Machine-learning estimates, not calculations

{"compound": "θ-Al2O3", "system": "vacancy-mediated Ba_Al (V_Al partner) in the -4 charge state", "method": "estimated r2SCAN", "long-range migration barrier [eV]": 2.98}
{"compound": "wurtzite GaN", "space_group": "P63mc", "system": "Li occupying one Ga site immediately neighbouring a single W atom replacing Ga", "method": "ML-estimated HSE06", "association energy for Li_Ga(-2) + W_Ga(+1) → Li_Ga–W_Ga(-1) [eV]": 1.23}
{"compound": "monoclinic HfO2", "system": "nearest-neighbour pair of an interstitial Na atom and B occupying one Hf site", "method": "ML-predicted HSE06", "neutral complex dissociation energy [eV]": 5.93}
{"compound": "rock-salt MgO", "system": "Be_Mg-Se_O pair", "method": "ML-estimated HSE06", "reaction energy gain for Be_Mg(0) + Se_O(+1) → Be_Mg–Se_O(+1) [eV]": 1.29}